Surrogate-model predictions:

Al2Sb3RhO12 (I41md), (100) surface, from the bulk band edges; ML-HSE06; ionization potential: 8.01 eV
YMnInS3 (P3); ML-r2SCAN; shear modulus: 15.9 GPa
tetragonal ZnF2(110) on orthorhombic K2PtS2(011), coincidence cell 2; ML-r2SCAN+rVV10 (remark: this method failed a lab check); work of separation: 0.57 J/m²
monoclinic PrS2H2Br (P2_1/m); ML-HSE06 (remark: 4f levels left out); predicted band gap: 3.46 eV
orthorhombic LiCuPO4·H2O (Pna2_1), (100) slab, from the bulk band edges; ML-HSE06; ionization potential: 7.86 eV
monoclinic Cd2ZnBe12S15 (Pc); ML-r2SCAN+rVV10, without spin-orbit coupling, averaged at 300 K, over all directions; mean hole mass: 1.02 mₑ
rhombohedral MgHg4Te5 (R3m); ML-r2SCAN; shear modulus: 13.7 GPa
tetragonal AlMg2NaS4 (I-42m), neutral S monovacancy, S-rich regime; ML-r2SCAN+rVV10; formation energy: 4.44 eV
Al3Cu/a-HfSiO4 interface; ML-r2SCAN (remark: a learned potential made the glass); unrelaxed work of separation: 1.14 J/m²
tetragonal ThBe4N4 (P4/nbm); ML-r2SCAN; bulk modulus: 193 GPa
GaN(0001)/Cu2Sb interface; ML-r2SCAN; interface energy: 1.36 J/m²
Cu(111) bonded to rock salt-structured NaF(110); ML-r2SCAN+rVV10 (remark: this method failed a lab check); work of separation: 0.54 J/m²
orthorhombic MgRu6Mn5 (Cmmm); ML-r2SCAN; formation energy: -0.10 eV/atom
MgHf2Cu2 (P4/mbm), (201) surface; ML-r2SCAN; work function: 3.96 eV
Re(0001) on LaOCl(001) (matlockite structure); ML-r2SCAN+rVV10 (remark: this method failed a lab check); work of separation: 0.59 J/m²
Pd(111) on ZrC(110) (rock salt structure); ML-r2SCAN+rVV10 (remark: this method failed a lab check); work of separation: 4.42 J/m²
MgZr5N6 (C2/m), neutral N vacancy, N-rich; ML-r2SCAN; formation energy: 3.87 eV
trigonal Zr3Nd2N3 (P3m1); ML-r2SCAN; bulk modulus: 132 GPa
Si3SbH9 (P21/c); ML-r2SCAN+rVV10; bulk modulus: 8.0 GPa
orthorhombic Tl5Pt3Cs2 (Ibam), neutral Tl monovacancy, Tl-rich regime; ML-r2SCAN+rVV10; formation energy: 0.89 eV
InP/Zn0.0625Cd0.3125Mg0.625Se heterojunction (substrate: GaAs(001)); ML-HSE06 + SOC (remark: this method failed a lab check); hole barrier from the first layer into the second: 0.92 eV
Ge14Si20Ga66 glass; ML-r2SCAN+D3 (remark: a learned potential made the glass); formation energy: -0.45 eV/atom
tetragonal GaPd4Mn3 (I4/mmm); ML-r2SCAN; formation energy: -0.55 eV/atom
monoclinic V3LaO9 (P2_1/m), substitutional Mg impurity at the La site; ML-r2SCAN with HSE06 band edges (remark: further charges may be stable); transition level above valence band (0/-1): 1.20 eV
β-Al0.25In0.25Ga1.5O3/β-In0.5Ga1.5O3 on β-Al0.5Ga1.5O3(010); an ML model of a dielectric-dependent hybrid + SOC (remark: this method failed a lab check); hole barrier from the first layer into the second: -0.04 eV
orthorhombic Ca3GeO(110)/rhombohedral Al4C3(0001); ML-r2SCAN+rVV10 with HSE06 band edges; valence offset (film less substrate): 1.95 eV
Y8Th4NiRh3 (Pnma), Th migration by the interstitial mechanism, path: the easiest; ML-r2SCAN on a learned potential's paths; migration barrier: 0.60 eV
monoclinic Pd4Co3 (C2/m), (112) slab; ML-r2SCAN; adsorption energy of Cl by r2SCAN: -1.30 eV
monoclinic strontium titanium trioxide (P2_1), neutral Sr monovacancy, Sr-rich regime; ML-r2SCAN; formation energy: 9.34 eV
orthorhombic TiSc3N4 (Cmmm), Sc diffusing interstitially, path: the easiest; ML-r2SCAN on a learned potential's paths; migration barrier: 1.27 eV
crystalline La/a-Al2O3 interface, interfacial oxygen 2 nm⁻²; ML-r2SCAN (remark: a learned potential made the glass); unrelaxed work of separation: 3.46 J/m²
trigonal Ba5Ta4O15(0001) with a TiSi2(010) [Cmcm] overlayer; ML-r2SCAN+rVV10 with HSE06 band edges (remark: this method failed a lab check); electron barrier: 0.33 eV